ML estimates for possibly hypothetical materials (not calculations)

We ran ML-r2SCAN on LiTmO2 (I4_1/amd) (remark: 4f levels left out) and found that its estimated lowest direct bandgap is 5.18 eV.

We ran ML-HSE06 on Sr2ZnO3 (P4/mmm) and found that its estimated lowest direct bandgap is 3.21 eV.

When FrKSnO3 (C2/c) is calculated with ML-HSE06, the estimated lowest direct bandgap is 3.66 eV.

When Sr2AgPuO6 (I4/m) is calculated with ML-r2SCAN+U, the estimated lowest direct bandgap is 1.17 eV.

We ran ML-r2SCAN on Sr5(AlO3)3F (Cm) and found that its estimated lowest direct bandgap is 4.51 eV.

When KYMnS3 (Cmcm) is calculated with ML-HSE06, the estimated lowest direct bandgap is 3.27 eV.

We ran ML-r2SCAN on Be2AlPN4 (Pc) and found that its estimated lowest direct bandgap is 6.03 eV.

When CuSn2(PO4)2 (P-1) is calculated with ML-HSE06, the estimated lowest direct bandgap is 3.08 eV.

When Ba10H8MnN6O4S2 (P-1) is calculated with ML-HSE06, the estimated lowest direct bandgap is 2.29 eV.

When Dy5MgTe3O16 (P-1) is calculated with ML-r2SCAN (remark: 4f levels left out), the estimated lowest direct bandgap is 1.45 eV.

When Tl2CaF8 (C2/m) is calculated with ML-r2SCAN, the estimated lowest direct bandgap is 3.35 eV.

When Na4LiCo3O8 (C2/m) is calculated with ML-HSE06, the estimated lowest direct bandgap is 2.76 eV.

When C10H12O14Dy2 (P-1) is calculated with ML-r2SCAN+rVV10 (remark: 4f levels left out), the estimated lowest direct bandgap is 4.46 eV.

We ran ML-HSE06 on CaSrB12O8N8 (C2) and found that its estimated lowest direct bandgap is 5.78 eV.

We ran ML-r2SCAN on BaCr2S4 (Pmmn) and found that its estimated lowest direct bandgap is 1.64 eV.

When Rb2Ga(CO3)(SO4) (P21/m) is calculated with ML-r2SCAN, the estimated lowest direct bandgap is 4.19 eV.

We ran ML-HSE06 on RbGaTe4 (P4/nbm) and found that its estimated lowest direct bandgap is 1.27 eV.

We ran ML-r2SCAN on Mg3(AlO3)(OH)2F (Pm) and found that its estimated lowest direct bandgap is 4.69 eV.

We ran ML-HSE06 on Ag24PdS7Br8 (P21) and found that its estimated lowest direct bandgap is 1.41 eV.

When AgBaPuTe3 (Cmcm) is calculated with ML-r2SCAN+rVV10, the estimated lowest direct bandgap is 0.57 eV.

When In2AlO4 (P2/m) is calculated with ML-HSE06, the estimated lowest direct bandgap is 2.54 eV.

We ran ML-HSE06 on Na3ZnOF3 (P4/mmm) and found that its estimated lowest direct bandgap is 4.42 eV.

We ran ML-r2SCAN+U on ZnCl2O4 (I41/a) and found that its estimated lowest direct bandgap is 3.69 eV.

When FeMgCoO3 (C2) is calculated with ML-r2SCAN+U, the estimated lowest direct bandgap is 1.78 eV.